Machine-learning estimates, not calculations

## P42/mnm SnO2(100) on Immm LiC(101)
surrogate r²SCAN+rVV10 results
work of separation W_sep: 0.9 J/m2

## Fm-3m Rh2P(110) on I-42d CuInS2(110)
surrogate r²SCAN+rVV10 results
remark: this method failed a lab check: work of separation
work of separation W_sep: 1.8 J/m2

## Sc2Se3(001) with a NaInS2(10-14) overlayer
surrogate r²SCAN+rVV10 results
work of separation W_sep: 0.5 J/m2

## La2O2S(01-11) with a CrB(111) overlayer
surrogate r²SCAN+rVV10 results
remark: this method failed a lab check: work of separation
work of separation W_sep: 1.5 J/m2